Calculated results with some random noise added

compound & space group & system & method & remark & result \\
\hline
monoclinic HfO2 & - & silicon in place of one hafnium atom beside carbon in place of one oxygen atom & approximate HSE06 & - & complex binding energy for total charge -2 1.35 eV \\
diamond cubic Si & Fd-3m & nearest-neighbour pair of a vacant Si site and In at a site normally held by Si & approximate HSE06 & - & location of ε(-1/-2) above the valence band edge 1.27 eV \\
Hf0.5Zr0.5O2 in hafnia's polar orthorhombic form, with Hf and Zr in alternate (001) planes & - & C on the O site next to La in place of one Hf atom & approximate HSE06 & - & binding energy (positive if they attract) (C_O(0) + La_Hf(-1) → C_O–La_Hf(-1)) 1.08 eV \\
α-Al2O3 & R-3c & Ti-on-Al substitution adjacent to the Ca_Al substitutional defect & approximate HSE06 & - & complex binding energy for total charge -1 0.28 eV \\
β-Si3N4 & - & C on Si's site next to a vacancy of Si & approximate HSE06 & C_Si–v_Si(-4) may not be converged; some electrons of C_Si–v_Si(-6) may be the host's own; C_Si–v_Si(-6) may not be converged; C_Si–v_Si can rearrange into a lower defect & transition level for -4/-6 relative to the VBM 5.16 eV \\
beta-Ga2O3 & C2/m & Be on the Ga site next to a Cl atom occupying an O site & approximate HSE06 & - & transition level for +1/0 relative to the VBM 0.06 eV \\
monoclinic ZrO2 & - & complex of carbon at an oxygen site and silicon substituting for zirconium & approximate HSE06 & - & transition level above valence band (+3/+2) 3 eV \\
bulk hexagonal BN & - & nearest-neighbor pair of substitutional Si on the B sublattice and substitutional N on the B sublattice & approximate HSE06 & the host may rearrange around N_B–Si_B(0) & ε(+1/0) referenced to the valence band edge 2.87 eV \\